README: all listed values are machine-learned estimates of what the stated method would give and should not be cited as calculations or measurements. Some random noise has been added.

The entry for the Ta–H complex (Ta$_\text{i}$–H$_\text{i}$) in cuprite red copper oxide records the surrogate DFT-HSE06 binding energy (positive means attraction) for neutral pair from neutral constituents as 1.14 eV.
Method: surrogate DFT-HSE06; property: complex binding energy (sum of the two neutral formation energies minus that of the neutral pair); structure: the Te-on-S substitution and one As atom in place of a host S atom side by side in single-layer WS₂; value: about 0.70 eV.
In the surrogate DFT-HSE06 description of S on P's site next to interstitial Cu in zinc-blende InP (F-43m), the complex binding energy (neutral defects, > 0 is attractive) is 0.2 eV.
Note that the surrogate DFT-HSE06 binding energy (positive if they attract) (between neutral defects) for the V_O-Zn_i complex in rhombohedral LaAlO3 (R-3c, rhombohedral) is 3.4 eV.
Note that the surrogate DFT-HSE06 complex binding energy (energy released on pairing) for neutral pair from neutral constituents for Cr on Ca's site next to S on F's site in CaF2 (Fm-3m) is 6.75 eV.
This section concerns carbon at an interstitial site adjacent to cobalt at the zinc position (C_i–Co_Zn) in zinc-blende SZn (No. 216), whose Eb (neutral pair from neutral constituents, positive if bound) in surrogate DFT-HSE06 is 3.85 eV.
We report the surrogate DFT-HSE06 pairing energy (positive means attraction) for neutral defects for a pair made of a Pt interstitial and a Zn interstitial in tetragonal SrTiO3 as 0.9 eV.
